trigonal SeFe2C2(0001) (space group P-3m1)
functional: ML-r²SCAN
work function φ: 5.20 eV

amorphous Zn40Si39Sn21 oxide
functional: ML-r2SCAN+rVV10
remark: a learned potential made the glass
formation energy E_f: -2.22 eV atom⁻¹

monoclinic Ni8Si2Sb(20-3) (space group C2/m)
functional: ML-r2SCAN+rVV10
surface energy per unit area: 2.00 J m-2

scheelite-type calcium tungstate, N on the O site, growth conditions giving the lowest defect formation energy
functional: ML-r2SCAN with HSE06 band edges
remark: further charges may be stable
formation energy with the Fermi level at midgap: 2.10 eV

Rb2CoSe2 (space group Ibam)
functional: ML-HSE06
high-frequency dielectric constant ε∞: 3.97

Ta-terminated TaB2(0001)/Sc(0001) interface
functional: ML-r2SCAN+rVV10
remark: this method failed a lab check
reversible work per unit area to separate the interface into two free surfaces: 3.97 J m-2

rhombohedral lutetium borate(10-11) (space group R-3c)
functional: ML-r²SCAN
surface energy per unit area: 1.28 J m-2

monoclinic calcium gallate, Mg on the Ga site
functional: ML-r2SCAN with HSE06 band edges
remark: further charges may be stable
acceptor ionization energy (0/-): 1.53 eV

melt-quenched amorphous In38.6Zr1.2O60.2
functional: ML-r2SCAN+rVV10
remark: a learned potential made the glass
E: 110 GPa

Cu2CdGe3S8 (space group R-3m), neutral S vacancy, S-rich
functional: ML-r²SCAN
defect formation energy: 1.81 eV

tetragonal ZrScInGa2 (space group P4/mbm)
functional: ML-r²SCAN
K0: 97 GPa

melt-quenched amorphous Zr23.1Al5.7Ta4.7O66.5
functional: ML-r2SCAN with HSE06's shift
remark: a learned potential made the glass; this method failed a lab check
predicted Tauc band gap: 5.01 eV